Surrogate-model predictions for known or invented materials:

| formula | space group | case | functional | remark | (0/−) defect level above the top of the valence band [eV] |
|---|---|---|---|---|---|
| sperrylite (PtAs2) | - | C_As center | ML-HSE06 | further charges may be stable | 0.03 |
| ordered Mg0.75Zn0.25O | Cm, #8 | Li_Zn center | ML-r2SCAN with HSE06 band edges | further charges may be stable | 1.54 |
| ordered Mg0.5Cd0.0625Hg0.4375Te0.125Se0.875 | P21, #4 | Mg_i center | ML-HSE06 | further charges may be stable | 1.90 |
| Y2O3 | Fddd, #70 | F_O center | ML-r2SCAN+rVV10 with HSE06 band edges | further charges may be stable | 5.42 |
| double perovskite Ca2MgWO6 | - | Li_Ca center | ML-DD-RSH-CAM | further charges may be stable | 2.21 |
| Ca(OH)I | Pnma | I vacancy | ML-DD-RSH-CAM | further charges may be stable | 5.68 |
| CaIn2P2 | P63/mmc, #194 | O_P center | ML-r2SCAN with HSE06 band edges | further charges may be stable | 0.42 |
| α-Li5AlO4 | - | Pm_Li center | ML-r2SCAN with HSE06 band edges | further charges may be stable; 4f levels left out | 6.25 |